A fitted model's guesses for materials that may not exist (not simulated directly):

We ran ML-DFT-HSE06 on YBO3 in R-3c and found that its predicted band gap is 6.93 eV.
When a (001) slab of Pd2Pt4V in No. 12 is calculated with ML-DFT-PBEsol, the surface energy is 1.76 J/m².
We ran ML-DFT-r2SCAN on Np3O10Si in No. 1 and found that its shear modulus is 46.0 GPa.
We ran ML-r2SCAN+rVV10 on cubic LaCd (100)/orthorhombic tetraindium triselenide (010) (remark: this method failed a lab check) and found that its work of separation is 2.25 J/m².
We ran ML-HSE06 + SOC on a GaAs1−xSbx (x = 0.75)/indium phosphide heterostructure, (110) orientation, at the in-plane lattice constant of In0.9375Ga0.0625P (remark: this method failed a lab check) and found that its hole barrier from the first layer into the second is 1.11 eV.
When HfPt9Sc2 in No. 123 is calculated with ML-DFT-r2SCAN, the formation energy is -1.13 eV per atom.
When a (111) slab of BiGeMnO5 in No. 15 is calculated with ML-DFT-r2SCAN, the ionization energy is 5.75 eV.
When a (0001) slab of NaS2Tb in No. 194 is calculated with ML-r2SCAN+rVV10 (remark: 4f levels left out), the ionization energy is 3.38 eV.
We ran ML-DFT-r2SCAN on the Ni–Mo antisite pair in Al3MoNi4Sr2 in No. 38 (charge: 0) and found that its energy to exchange two nearby atoms is 0.56 eV.
We ran an ML model of a dielectric-dependent hybrid + SOC on a β-AlInO3/β-(AlxGa1−x)2O3 (x = 0.75) heterostructure, (010) orientation, at the in-plane lattice constant of β-Al0.75Ga1.25O3 (remark: this method failed a lab check) and found that its hole barrier from the first layer into the second is 0.26 eV.
We ran ML-r2SCAN+rVV10 on R-3m RbHoS2(10-14) on Fd-3m MgAl2O4(100) (remark: this method failed a lab check) and found that its work of separation is 1.36 J/m².
We ran ML-r2SCAN with hybrid band edges on a monolayer molybdenum disulfide channel with an a-Nd0.7Nb0.3O1.8 dielectric (remark: a learned potential made the glass; this method failed a lab check; 4f levels left out) and found that its electron barrier is 2.93 eV.
We ran ML-DFT-r2SCAN on a (201) slab of InNi2Sr2 in No. 12 and found that its work function is 2.56 eV.
We ran ML-r2SCAN+rVV10 on amorphous hafnium lanthanum titanium oxide (La/(Hf+La+Ti) = 0.26, Ti/(Hf+La+Ti) = 0.19) (remark: a learned potential made the glass) and found that its formation energy is -3.70 eV/atom.
We ran ML-DFT-HSE06 on a (20-1) slab of AlGaO3 in No. 12 (from the bulk band edges) and found that its ionization energy is 9.02 eV.
When Cl5FRb2Ti in No. 107 is calculated with ML-r2SCAN+rVV10, averaged at 300 K, the mean hole mass is 1.78 mₑ.